Machine-learning estimates, not calculations

## hexagonal Tl(0001) on hexagonal AlN(0001)A
surrogate r2SCAN+rVV10 results
remark: this method failed a lab check: work of separation
separation work: 1.49 J/m2

## tetragonal TaRu(110) on tetragonal Ba$_2$ZnN$_2$(101)
surrogate r2SCAN+rVV10 results
remark: this method failed a lab check: work of separation
separation work: 2.26 J/m2